ML estimates for known or invented materials (not calculations)

Li₂TiTe₃ [C2/m, #12] / ML-DFT (r2SCAN) / directionally averaged lattice thermal conductivity κl at 300 K for a monoisotopic composition (Peierls–Boltzmann equation, r2SCAN): 1.25 W/m-K
CaY₂Si₂S₈ [Cc, #9], T = 300 K / ML-DFT (r2SCAN) / monoisotopic lattice thermal conductivity: 0.55 W/m-K
K4Pd(PO4)2 [C2/m], at 300 K / ML-DFT (r2SCAN) / monoisotopic lattice thermal conductivity: 1.15 W/m-K
K₂Te₂O₇ [Imma, #74], T = 300 K / ML-DFT (r2SCAN) / monoisotopic lattice thermal conductivity: 2.63 W/m-K
BaNd₂CaO₅ [P4/mbm, #127], T = 300 K / ML-DFT (r2SCAN) / monoisotopic lattice thermal conductivity: 2.42 W/m-K
ZnGa₂GeN₄ [Pmn2₁, #31], temperature: 300 / ML-r²SCAN+rVV10 / directionally averaged lattice thermal conductivity κl at 300 K for a monoisotopic composition (Peierls–Boltzmann equation, r2SCAN): 101 W/m-K
FeRhO₂(SO₄) [P1, #1], T = 300 K / ML-r²SCAN+U / monoisotopic lattice thermal conductivity: 4.9 W/m-K
Ac₂MoO₆ [P4̄c2, #116], temperature: 300 / ML-DFT (r2SCAN) / directionally averaged lattice thermal conductivity κl at 300 K for a monoisotopic composition (Peierls–Boltzmann equation, r2SCAN): 1.81 W/m-K
CaGe(PO₄)₂ [P2/m, #10], T = 300 K / ML-DFT (r2SCAN) / monoisotopic lattice thermal conductivity: 4.7 W/m-K
Ra₂SiOsO₆F [C2, #5] / ML-DFT (r2SCAN) / directionally averaged lattice thermal conductivity κl at 300 K for a monoisotopic composition (Peierls–Boltzmann equation, r2SCAN): 1.96 W/m-K
RbLi6Si2H3O9 [P4bm], at 300 K / ML-DFT (r2SCAN) / monoisotopic lattice thermal conductivity: 2.22 W/m-K
SrCdO₂ [Pnma, #62], T = 300 K / ML-DFT (r2SCAN) / monoisotopic lattice thermal conductivity: 4.6 W/m-K
Ba₆O₅S [C2/m, #12], T = 300 K / ML-r²SCAN+rVV10 / monoisotopic lattice thermal conductivity: 2.19 W/m-K
CuHg₃O₄ [C2/c, #15], T = 300 K / ML-r²SCAN+U / monoisotopic lattice thermal conductivity: 4.0 W/m-K
SrAg₂Se₂ [I4/mmm, #139], T = 300 K / ML-DFT (r2SCAN) / monoisotopic lattice thermal conductivity: 0.53 W/m-K
AgDyO₃ [R3̄, #148] / ML-DFT (r2SCAN) / directionally averaged lattice thermal conductivity κl at 300 K for a monoisotopic composition (Peierls–Boltzmann equation, r2SCAN): 5.5 W/m-K